A fitted model's guesses for real and hypothetical materials (not first-principles results)

We ran ML-r2SCAN on monoclinic In$_{12}$Tl$_{2}$Mg$_{5}$Si$_{5}$Sb$_{4}$P$_{20}$ (C2, monoclinic) and found that its formation energy is -0.3 eV per atom. When monoclinic ordered Sn$_{0.5}$Ge$_{0.5}$Se (P2$_{1}$/m, monoclinic) is calculated with ML-r²SCAN+rVV10, the mean lattice thermal conductivity with one isotope of each element at 300 K by the Boltzmann equation in r2SCAN is 2.2 W/(m K). When triclinic Cu$_{8}$AlLu$_{7}$Se$_{4}$S$_{4}$O$_{8}$ (P-1, triclinic) is calculated with ML-r2SCAN, the hole mass is 1.2 m_e. We ran ML-HSE06 + spin-orbit coupling on In0.5Ga0.5P/Al0.1875Ga0.8125As0.6875Sb0.3125 on InP(001) (remark: this method failed a lab check) and found that its hole barrier from the first layer into the second is -0.5 eV. When the (12-3) surface plane of In1 Nb1 O6 Ra2 (P2, no. 3) is calculated with ML-r2SCAN, the adsorption energy of CO by r2SCAN is -0.8 eV. We ran ML-r2SCAN on the (10-10) surface of TiMo2ZnC2 (P63/mmc) and found that its work function is 4.2 eV. We ran ML-r2SCAN on cubic PdSiTe (P2$_{1}$3, cubic) and found that its shear modulus is 52 GPa. We ran ML-r2SCAN on triclinic SnZrCa$_{2}$O$_{6}$ (P1, triclinic) and found that its hole mass is 4 m_e. When amorphous Lu0.6Al0.4O1.8 on 4H-SiC is calculated with ML-r²SCAN with hybrid band edges (remark: a learned potential made the glass; this method failed a lab check), the electron barrier is 0.7 eV. We ran ML-r²SCAN+rVV10 on monolayer WSSe (Se side down) on PtTe2 and found that its unrelaxed work of separation is 0.3 J/m². When an IrO$_{2}$(110) (P4$_{2}$/mnm)/Bi$_{2}$S$_{3}$(100) (Pnma) stack is calculated with ML-r²SCAN+rVV10 with HSE06 band edges (remark: this method failed a lab check), the electron barrier is 0.4 eV. When tetragonal Zr$_{4}$Mg$_{3}$Y (P4mm, tetragonal) is calculated with ML-PBEsol + spin-orbit coupling, the phonon-limited resistivity at 300 K is 63 μΩ cm. When a Sr substitutional on Rb (SrRb) in monoclinic PbRbB$_{5}$O$_{9}$ (P2$_{1}$/c, monoclinic) (in the growth limit that most favours this defect) is calculated with ML-r²SCAN with HSE06 band edges (remark: further charges may be stable), the formation energy with Fermi level in mid gap is 0.6 eV. We ran an ML model of the study of a defect (r²SCAN, against HSE06's band edges) on interstitial H ($\mathrm{H_{i}}$) in orthorhombic Ba$_{2}$OS (Cmc2$_{1}$, orthorhombic) (remark: further charges may be stable) and found that its defect's formation energy in mid-gap, under the growth that favours it is 0.3 eV. When the monoclinic IrLa$_{3}$Ca (100) surface (C2, monoclinic) is calculated with ML-r2SCAN, the work function is 2.7 eV. When LuAcS3 (Cmcm) is calculated with ML-r²SCAN+rVV10, the formation energy is -2.5 eV per atom. When orthorhombic NiGdLaBaO$_{5}$ (Pca2$_{1}$, orthorhombic) is calculated with ML-r²SCAN+U, the hole mass is 1.2 m_e. We ran ML-r²SCAN+rVV10 on the VB(010) (Cmcm)/AlAs(110) (F-43m) interface (remark: this method failed a lab check) and found that its work of separation is 2.9 J/m². We ran ML-r2SCAN on the orthorhombic Hf$_{2}$Re$_{3}$B$_{6}$ (131) surface (Cmmm, orthorhombic) and found that its work function is 4.5 eV. When Am(IO3)3 (P21/c) is calculated with ML-r²SCAN+rVV10 (remark: without LO-TO splitting), the highest zone-center phonon is 820 cm⁻¹. When Al vacancy in BaNdAl3O7 (Cmm2) is calculated with ML-r²SCAN with HSE06 band edges (remark: further charges may be stable; 4f levels left out), the transition level above valence band (0/-1) is 2.0 eV. When ScHf4Zr3N8 (R-3m) is calculated with ML-LDA, the shear modulus is 178 GPa. When BaB4O6F2 (Cc) is calculated with ML-r2SCAN, the electron effective mass is 0.6 electron masses. We ran ML-r²SCAN+rVV10 with HSE06 band edges on a ZrSi$_{2}$(021) (Cmcm)/AuI(001) (P4$_{2}$/ncm) stack (remark: this method failed a lab check) and found that its electron barrier is 1.6 eV.